Surrogate-model predictions

Calculations on a single Li interstitial immediately neighbouring P substituting for Al in wurtzite AlN with surrogate HSE06 (remark: shallow levels aren't counted) yield a E_C − ε(+1/-1) of 1.41 eV.

With surrogate HSE06, we obtain for Ni at an interstitial site with one In atom in place of a host Al atom as its nearest neighbour in corundum (Al2O3) (remark: shallow levels aren't counted) a charge transition level (0/-1) below the conduction band minimum of 0.88 eV.

Calculations on C on Ti's site next to Cl on O's site in anatase (TiO2) with ML-predicted HSE06 (remark: shallow levels aren't counted) yield a distance of the +7/+3 level below the conduction band of 2.78 eV.

Calculations on Be on Cu's site next to Cl on O's site in cuprite Cu2O with surrogate HSE06 (remark: shallow levels aren't counted) yield a ε(+1/0) measured down from the conduction band edge of 1.57 eV.

Calculations on a nearest-neighbor pair of Se replacing a S atom and Ge on the Mo site in bulk 2H-MoS2 with ML-predicted HSE06 (remark: shallow levels aren't counted) yield a 0/-1 thermodynamic level below the CBM of 1.18 eV.

With ML-HSE06, we obtain for a complex of a S_O substitution and a N_i interstitial in β-Ga2O3 (remark: shallow levels aren't counted) an energy of the +1/0 transition below the conduction band bottom of 1.49 eV.

With ML-predicted HSE06, we obtain for a Hf atom at an interstitial site beside B on the Zr site in HfZrO4 (space group Pc) (an ordered alloy) (remark: shallow levels aren't counted) a transition level below conduction band (+1/-1) of 0.97 eV.

With surrogate HSE06, we obtain for the Fe_i-Si_i complex in silicon (remark: shallow levels aren't counted) a E_C − ε(+2/+1) of 0.99 eV.

With ML-predicted HSE06, we obtain for a nearest-neighbor pair of a potassium atom occupying a zirconium site and indium at a zirconium site in ZrSiO4 (space group I41/amd) (remark: shallow levels aren't counted) a charge transition level (+1/0) below the conduction band minimum of 6.06 eV.

With ML-estimated HSE06, we obtain for F in place of one O atom next to a Na_Sn substitution in rutile SnO2 (remark: shallow levels aren't counted) an energy of the +2/+1 transition below the conduction band bottom of 2.78 eV.